These calculated values have been blurred a little, so none is exact.

Q: What is the approximate HSE06 + spin-orbit coupling conduction band step from Al0.1875Ga0.8125N to AlN for the AlGaN (Al fraction 0.1875)/aluminum nitride heterojunction on a (0001) GaN substrate? A: about 0.93 eV.
The value we adopt for the approximate HSE06 + spin-orbit coupling conduction band step from GaP to In0.125Al0.125Ga0.75P of the gallium phosphide/In0.125Al0.125Ga0.75P heterojunction on a (001) GaP substrate is -0.31 eV.
For the barium titanate/Sr0.5Pb0.5Sn0.75Ti0.25O3 heterojunction on a (001) Sr0.5Pb0.5Sn0.75Ti0.25O3 substrate (remark: this method failed a lab check: barrier for electrons), we find the approximate dielectric-dependent hybrid + spin-orbit coupling conduction band step from BaTiO3 to Sr0.5Pb0.5Sn0.75Ti0.25O3 to be 1.2 eV.
Going by approximate HSE06 + spin-orbit coupling, the conduction band step from AlP to Al0.4375Ga0.5625P for the aluminum phosphide/AlGaP (Al fraction 0.4375) heterojunction on a (110) GaP substrate should be about 0.55 eV.
Going by approximate HSE06 + spin-orbit coupling, the conduction band step from In0.9375Ga0.0625P to In0.6875Ga0.3125As0.5625P0.4375 for In0.9375Ga0.0625P/In0.6875Ga0.3125As0.5625P0.4375 on InP(001) should be -0.3 eV.
If approximate dielectric-dependent hybrid + spin-orbit coupling is used for the potassium tantalate/silver niobate heterojunction on a (001) AgNbO3 substrate (remark: this method failed a lab check: barrier for electrons), the resulting conduction band step from KTaO3 to AgNbO3 is about -0.37 eV.
